Cd2SiTe4 (space group I-4)
functional: ML-r²SCAN
electron mass (in the ab plane): 0.26 m_e